ML estimates for materials that may not exist (not calculations)

According to ML-r²SCAN+rVV10, monolayer BiOI on HfN(100) has a work per unit area to rigidly separate the interface of 1.0 J m⁻².

At the ML-r²SCAN+rVV10 level, the ML h-BN/nickel monoaluminide (110) interface shows a work per unit area to rigidly separate the interface of 0.3 J m⁻².

According to ML-r²SCAN+rVV10, the ML lead iodide/tungsten (100) interface has a work per unit area to rigidly separate the interface of 2.6 J m⁻².

At the ML-r²SCAN+rVV10 level, monolayer MoSe2 on Pd(110) shows a work per unit area to rigidly separate the interface of 1.5 J m⁻².

According to ML-r²SCAN+rVV10, the ML bismuth telluride/tungsten disilicide (110) interface has a work per unit area to rigidly separate the interface of 1.3 J m⁻².

At the ML-r²SCAN+rVV10 level, the ML phosphorene/thallium (101̄0) interface shows a work per unit area to rigidly separate the interface of 0.5 J m⁻².

At the ML-r²SCAN+rVV10 level, the ML zirconium disulfide/HfSiS interface shows a work per unit area to rigidly separate the interface of 0.3 J m⁻².

At the ML-r²SCAN+rVV10 level, the ML h-BN/nickel (111) interface shows a work per unit area to rigidly separate the interface of 0.8 J m⁻².

At the ML-r²SCAN+rVV10 level, the ML hafnium diselenide/iridium oxide (110) interface shows a work per unit area to rigidly separate the interface of 0.4 J m⁻².

According to ML-r²SCAN+rVV10, the ML arsenene/vanadium ditelluride interface has a work per unit area to rigidly separate the interface of 0.3 J m⁻².

According to ML-r²SCAN+rVV10, the ML germanium selenide/platinum (111) interface has a work per unit area to rigidly separate the interface of 2.2 J m⁻².

According to ML-r²SCAN+rVV10, the ML hafnium disulfide/magnesium (0001) interface has a work per unit area to rigidly separate the interface of 0.7 J m⁻².